Machine-learning estimates, not calculations

estimated HSE06 run on monoclinic HfO2, Mo_Hf-Ti_Hf pair (remark: shallow levels aren't counted) finished: transition level below conduction band (-1/-2) = 0.92 eV
ML-HSE06 run on wurtzite BeO, Sr occupying one Be site immediately neighbouring the Fe-on-Be substitution (remark: shallow levels aren't counted) finished: transition level below conduction band (+2/+1) = 8.9 eV
ML-predicted HSE06 run on HfSiO4 [I41/amd], 1NN complex of Al at a site normally held by Si with one Fe atom in an interstitial position (remark: shallow levels aren't counted) finished: +2/+1 transition level relative to the CBM (downward) = 5.13 eV